Rough figures, taken from calculations and perturbed at random

α-quartz SiO2, Ge-on-Si substitution next to one P atom in place of a host Si atom by approximate HSE06 => binding energy (positive if they attract) (Fermi level at mid-gap) -0.07 eV
diamond-cubic Ge [Fd-3m], complex of C replacing a Ge atom and a N_Ge substitution by approximate HSE06 => -1/-2 level below the conduction band minimum 0.19 eV
wurtzite GaN [P63mc], Sc on Ga's site next to a vacancy of N by approximate HSE06 => binding energy (attraction positive) for Sc_Ga(0) + v_N(+3) → Sc_Ga–v_N(+3) -0.07 eV
TiO2 [P42/mnm], mobile interstitial F carrying total charge +1, rutile by approximate r2SCAN (remark: At the highest saddle the closed shell isn't the lowest electronic state) => rate-limiting migration barrier (along [1 -1 0]) 2.44 eV